# Estimates from a network trained on simulations for real and hypothetical materials (not first-principles results)

formula & functional & remark & Schottky barrier Φn [eV] \\
\hline
Im-3m Li(110) on Fm-3m K2PdCl6(111) & ML-r2SCAN+rVV10 with HSE06 band edges & this method failed a lab check & 0.15 \\
TaB(010)/BP(111)B & ML-r2SCAN+rVV10 with HSE06 band edges & this method failed a lab check & 1.01 \\
BaAg5(10-10)/ZnAl2O4(100) & ML-r2SCAN+rVV10 with HSE06 band edges & this method failed a lab check & 2.09 \\
NbPd3(001)/KNbO3(100) & ML-r2SCAN+rVV10 with HSE06 band edges & this method failed a lab check & -0.11 \\
SrNbO3(010)/Dy2O3(110) & ML-r2SCAN+rVV10 with HSE06 band edges & this method failed a lab check; 4f levels left out & 1.14 \\
Ir(111)/InGaP2(112) [zincblende (110)] & ML-r2SCAN+rVV10 with HSE06 band edges & this method failed a lab check & 0.60 \\
Fm-3m Co2MnGe(100) on R-3c AlF3(11-20) & ML-r2SCAN+rVV10 with HSE06 band edges & this method failed a lab check & 2.66 \\
WC(0001)/Ba3P4(100) & ML-r2SCAN+rVV10 with HSE06 band edges & this method failed a lab check & 0.60 \\